At the ML-RPBE level, the (110) surface of Zr10In3Sb3 (space group Fmm2) shows a RPBE-calculated hydrogen adsorption energy ΔE_H* of -1.07 eV.

According to an ML model of the study of adsorption in HSE06+D4 (starting from r2SCAN's structures), a (2 1 0) slab of C10H20N2O8 (space group Pc, No. 7) has an E_ads of OH (HSE06+D4) of 1.41 eV.

According to an ML model of the study of adsorption in HSE06+D4 (starting from r2SCAN's structures), a (0001) slab of Zn5Si3Ge2O15 (space group R-3, No. 148) has an E_ads of NH3 (HSE06+D4) of -1.27 eV.

According to ML-RPBE, the (103) surface of GeNi2As2 (space group I4/mmm) has a RPBE-calculated sulfur adsorption energy ΔE_S* of -0.24 eV.

According to an ML model of the study of adsorption in HSE06 (starting from r2SCAN's structures), the (10-10) surface of Ti6RuTe2 (space group P-62m) has an energy of hydrogen adsorption with the Heyd–Scuseria–Ernzerhof (HSE06) functional of -1.33 eV.

According to an ML model of the study of adsorption in HSE06 (starting from r2SCAN's structures), a (0 0 1) slab of Ga4Ni2Er3 (space group C2/m, No. 12) has an energy of sulfur adsorption with the Heyd–Scuseria–Ernzerhof (HSE06) functional of -2.81 eV.

At the ML-r2SCAN meta-GGA level, the (010) surface of Ru7IrSe16 (space group Immm) shows a ΔE_S* (r2SCAN) of -0.10 eV.

At the ML model of the study of adsorption in HSE06+D4 (starting from r2SCAN's structures) level, a (10-10) slab of Cu8Zr6Y7Ca (space group P3m1, No. 156) shows an energy of adsorption of hydrogen from D4-corrected HSE06 of -1.22 eV.

At the ML model of the study of adsorption in HSE06+D4 (starting from r2SCAN's structures) level, a (1 0 1) slab of Al2Ge (space group Fddd, No. 70) shows an energy of adsorption of oxygen from D4-corrected HSE06 of -1.61 eV.

At the ML-RPBE level, the (001) surface of Ti4VN5 (space group I4/m) shows a RPBE-calculated oxygen adsorption energy ΔE_O* of -0.38 eV.

According to an ML model of the study of adsorption in HSE06 (starting from r2SCAN's structures), the (001) surface of Y2AlSiC (space group P21/m) has an energy of hydrogen adsorption with the Heyd–Scuseria–Ernzerhof (HSE06) functional of -0.74 eV.

According to ML-BEEF-vdW, on RPBE's structures, a (0 2 1) slab of Li3HO6 (space group Cmmm, No. 65) has an adsorption energy ΔE_H calculated with the BEEF-vdW functional of -0.83 eV.

According to an ML model of the study of adsorption in HSE06 (starting from r2SCAN+rVV10's structures), a (1 0 0) slab of GaSc3C (space group Pm-3m, No. 221) has an E_ads of CO (HSE06) of -3.23 eV.

According to ML-RPBE, a (0 1 0) slab of Ga3Sr2 (space group Cmcm, No. 63) has a RPBE-calculated hydrogen adsorption energy ΔE_H* of -0.17 eV.

At the ML model of the study of adsorption in HSE06+D4 (starting from r2SCAN's structures) level, a (0 1 0) slab of Cd2TeS (space group Cm, No. 8) shows an energy of adsorption of fluorine from D4-corrected HSE06 of 0.94 eV.

At the ML-RPBE level, a (0 1 0) slab of SbAuTc2 (space group Cmcm, No. 63) shows a RPBE-calculated chlorine adsorption energy ΔE_Cl* of -0.16 eV.

At the ML-r2SCAN meta-GGA level, a (1 1 0) slab of Bi2Mg3La2 (space group I2_13, No. 199) shows a ΔE_F* (r2SCAN) of -2.96 eV.

At the ML-RPBE level, a (0 0 1) slab of Y5RuSb6 (space group P-1, No. 2) shows a RPBE-calculated oxygen adsorption energy ΔE_O* of -0.35 eV.

According to an ML model of the study of adsorption in HSE06 (starting from r2SCAN's structures), a (10-12) slab of IrCa2O4 (space group P-62m, No. 189) has an energy of fluorine adsorption with the Heyd–Scuseria–Ernzerhof (HSE06) functional of -0.80 eV.

At the ML-RPBE level, a (0 2 1) slab of VNi3Se2S2 (space group Cmm2, No. 35) shows a CO adsorption energy (RPBE) of -0.92 eV.

At the ML model of the study of adsorption in HSE06 (starting from r2SCAN's structures) level, a (10-14) slab of ZrPuN2 (space group R-3m, No. 166) shows an energy of hydrogen adsorption with the Heyd–Scuseria–Ernzerhof (HSE06) functional of -0.39 eV.

At the ML model of the study of adsorption in HSE06+D4 (starting from r2SCAN's structures) level, a (10-14) slab of Co4Fe5Si (space group R-3m, No. 166) shows an E_ads of CO (HSE06+D4) of -2.09 eV.

At the ML model of the study of adsorption in HSE06+D4 (starting from r2SCAN's structures) level, a (1 1 4) slab of PtLa5Te4 (space group I4/mmm, No. 139) shows an energy of adsorption of hydrogen from D4-corrected HSE06 of -0.66 eV.

According to an ML model of the study of adsorption in HSE06+D4 (starting from r2SCAN's structures), a (0001) slab of As3Te4 (space group R-3m, No. 166) has an energy of adsorption of chlorine from D4-corrected HSE06 of -0.01 eV.

According to ML-RPBE, the (100) surface of Y2V4Ga3C3 (space group C2/c) has a RPBE-calculated nitrogen adsorption energy ΔE_N* of -1.39 eV.

At the ML-RPBE level, a (1 1 0) slab of AlN (space group F-43m, No. 216) shows a RPBE-calculated hydrogen adsorption energy ΔE_H* of 0.38 eV.

According to ML-r2SCAN meta-GGA, the (01-12) surface of Nb2CIn2 (space group R-3m) has an OH adsorption energy (r2SCAN) of -1.48 eV.

At the ML-r2SCAN meta-GGA level, a (2 1 0) slab of FeTaB (space group Pnma, No. 62) shows a H2O adsorption energy (r2SCAN) of -1.08 eV.

According to ML-RPBE, a (11-23) slab of Zr3P (space group R-3c, No. 167) has a RPBE-calculated hydrogen adsorption energy ΔE_H* of -1.26 eV.

According to ML-r2SCAN meta-GGA, a (11-21) slab of RhHfGe (space group P-62m, No. 189) has a ΔE_F* (r2SCAN) of -2.29 eV.

According to ML-RPBE, a (0 0 1) slab of Ir3Zr3SiP2 (space group Pnma, No. 62) has a RPBE-calculated hydrogen adsorption energy ΔE_H* of -0.60 eV.

According to ML-RPBE, a (0 0 1) slab of MnCuTeO6 (space group Pc, No. 7) has a RPBE-calculated nitrogen adsorption energy ΔE_N* of 2.11 eV.